monoclinic ZnMg$_{3}$Sr (P2$_{1}$/m, No. 11) | ML-r2SCAN meta-GGA | formation energy: -0.08 eV/atom